Estimates for ideal, clean interfaces

Q: What does ML-predicted r²SCAN+rVV10 give for the tetragonal Sn(110)/hexagonal WC(10-10) interface?
A: The work of separation (WoS) is 2.18 J/m2.

Task: estimate the ML-predicted r²SCAN+rVV10 result for the hexagonal V₂GaC(0001)/tetragonal Sn(110) interface.
Answer: work of separation (WoS) 3.13 J/m2

Q: What does ML-predicted r²SCAN+rVV10 give for the cubic RhSi(110)/tetragonal AlInAs₂(100) [zincblende (110)] interface (remark: this method failed a lab check: work of separation)?
A: The work of separation (WoS) is 1.43 J/m2.

Task: estimate the ML-predicted r²SCAN+rVV10 result for the tetragonal Mo₃B₂(201)/rhombohedral PdCoO₂(01-12) interface.
Answer: work of separation (WoS) 3.16 J/m2

Task: estimate the ML-predicted r²SCAN+rVV10 result for the cubic InP(110)/monoclinic XeF₄(10-2) interface.
Answer: work of separation (WoS) 2.12 J/m2

Task: estimate the ML-predicted r²SCAN+rVV10 result for the hexagonal MoP(0001)/trigonal Ti₃O(0001) interface.
Answer: work of separation (WoS) 5.27 J/m2

Task: estimate the ML-predicted r²SCAN+rVV10 result for the cubic VN(100)/tetragonal SnO₂(110) interface (remark: this method failed a lab check: work of separation).
Answer: work of separation (WoS) 1.49 J/m2

Q: What does ML-predicted r²SCAN+rVV10 give for the cubic Pb(111)/cubic HoTe(100) interface?
A: The work of separation (WoS) is 0.88 J/m2.

Task: estimate the ML-predicted r²SCAN+rVV10 result for the orthorhombic NiB(110)/orthorhombic PtSi(101) interface.
Answer: work of separation (WoS) 2.74 J/m2

Task: estimate the ML-predicted r²SCAN+rVV10 result for the hexagonal Dy(10-10)/rhombohedral LaAlO₃(01-12) interface (remark: this method failed a lab check: work of separation).
Answer: work of separation (WoS) 2.3 J/m2

Q: What does ML-predicted r²SCAN+rVV10 give for the cubic LuPd(111)/tetragonal MnPt(110) interface?
A: The work of separation (WoS) is 3.25 J/m2.

Q: What does ML-predicted r²SCAN+rVV10 give for P-3m1 BaMg2As2(0001) on Fm-3m NaCl(110)?
A: The work of separation (WoS) is 0.47 J/m2.

Task: estimate the ML-predicted r²SCAN+rVV10 result for the hexagonal Hf₅Si₃(10-10)/cubic Ni(100) interface.
Answer: work of separation (WoS) 4.92 J/m2

Task: estimate the ML-predicted r²SCAN+rVV10 result for the monoclinic TaAs₂(10-1)/trigonal HfTe₂(0001) interface.
Answer: work of separation (WoS) 0.31 J/m2

Q: What does ML-predicted r²SCAN+rVV10 give for Fm-3m HoAs(100) on Cmcm V2B3(010)?
A: The work of separation (WoS) is 2.74 J/m2.

Task: estimate the ML-predicted r²SCAN+rVV10 result for the monoclinic Ni₃Sn₄(20-1)/tetragonal Pt₂Si(101) interface.
Answer: work of separation (WoS) 2.38 J/m2